Estimates for ideal, clean interfaces

## fcc Pt(100)/hexagonal ScTe(10-13) interface
ML-estimated r²SCAN+rVV10 results
work of separation: 4.09 J/m²

## Rh(111)/zircon-type ScPO4(100)
ML-estimated r²SCAN+rVV10 results
remark: this method failed a lab check: a work of adhesion's change between two substrates
work of separation: 0.8 J/m²

## orthorhombic FeAl6(001)/Cu3Au-type PaIr3(110) interface
ML-estimated r²SCAN+rVV10 results
work of separation: 5.25 J/m²

## cubic LaTe(100)/hexagonal Co(10-10) interface
ML-estimated r²SCAN+rVV10 results
work of separation: 2.21 J/m²

## orthorhombic Cu3Ge(100)/tetragonal La2O2Te(101) interface
ML-estimated r²SCAN+rVV10 results
remark: this method failed a lab check: work of separation
work of separation: 0.72 J/m²

## P4/nmm InBi(001) on P63/mmc NiSb(0001)
ML-estimated r²SCAN+rVV10 results
work of separation: 2.09 J/m²

## tetragonal AgLaOS(102)/half-Heusler NdPdBi(110) interface
ML-estimated r²SCAN+rVV10 results
work of separation: 1.41 J/m²

## tetragonal W5Si3(100)/orthorhombic Sr2Si(100) interface
ML-estimated r²SCAN+rVV10 results
remark: this method failed a lab check: work of separation
work of separation: 2.17 J/m²

## P-3m1 MgBe2N2(10-11) on I41/amd CaCrO4(101)
ML-estimated r²SCAN+rVV10 results
work of separation: 1.23 J/m²

## tetragonal Y2BiO2(101)/tetragonal BaTiO3(210) interface
ML-estimated r²SCAN+rVV10 results
remark: this method failed a lab check: work of separation
work of separation: 1.7 J/m²

## monoclinic Cu2SiSe3(010)/tetragonal CuGaS2(110) interface
ML-estimated r²SCAN+rVV10 results
work of separation: 1.17 J/m²

## Fd-3m YIr2(110) on Fm-3m Li2Se(110)
ML-estimated r²SCAN+rVV10 results
remark: this method failed a lab check: work of separation
work of separation: 1.57 J/m²

## rhombohedral NiS(10-11)/hexagonal TaB2(10-11) interface
ML-estimated r²SCAN+rVV10 results
work of separation: 2.12 J/m²

## tetragonal CuAu(001)/cubic V3Sn(100) interface
ML-estimated r²SCAN+rVV10 results
work of separation: 3.8 J/m²

## Pm-3m ThRh3(110) on Pn-3m Cu2O(110)
ML-estimated r²SCAN+rVV10 results
remark: this method failed a lab check: work of separation
work of separation: 3.1 J/m²

## cubic ZrO2(111)/rhombohedral KLaO2(0001) interface
ML-estimated r²SCAN+rVV10 results
work of separation: 0.36 J/m²